compound & symmetry & case & method & remark & defect formation energy ΔH$_D$,q (q = 0, E$_F$ = E$_V$) [eV] \\
\hline
Ca5Ga2Sb6 & Pbam & C on Sb's site, in the growth that favours it most & ML-r²SCAN+rVV10 with HSE06 band edges & further charges may be stable & 3.30 \\